Values estimated by a neural network:

With ML-r²SCAN+rVV10, we obtain for Y6BiSb3F2 [C2/m] a 700–1350 nm absorption cross section per volume of a sphere in water in the small-particle limit of 8.7 μm²/μm³.
With ML-DFT (r2SCAN), we obtain for Mn6P3SeS2 [C2/m] a 700–1350 nm absorption cross section per volume of a sphere in water in the small-particle limit of 7.09 μm²/μm³.
Calculations on the palladium tin fluoride Pd5SnF [P4/mmm] with ML-DFT (r2SCAN) yield a 700–1350 nm absorption cross section per volume of a sphere in water in the small-particle limit of 4.76 μm²/μm³.
With ML-DFT (r2SCAN), we obtain for the Co-Pd-Cu compound Co12PdCu2 [C2/m] a 700–1350 nm absorption cross section per volume of a sphere in water in the small-particle limit of 3.52 μm²/μm³.
With ML-DFT (r2SCAN), we obtain for the lanthanum magnesium chromium nitride La3MgCr2N6 [P-3m1] a 700–1350 nm absorption cross section per volume of a sphere in water in the small-particle limit of 6.09 μm²/μm³.
With ML-DFT (r2SCAN), we obtain for Tm3Ir4Sn4 [C2/m] a 700–1350 nm absorption cross section per volume of a sphere in water in the small-particle limit of 5.79 μm²/μm³.
Calculations on the Tm-Co-Al compound Tm3Co4Al4 [Immm] with ML-DFT (r2SCAN) yield a 700–1350 nm absorption cross section per volume of a sphere in water in the small-particle limit of 4.49 μm²/μm³.
With ML-DFT (r2SCAN), we obtain for Cu1 Ge1 Si3 Zr2 [Cmcm] a 700–1350 nm absorption cross section per volume of a sphere in water in the small-particle limit of 4.32 μm²/μm³.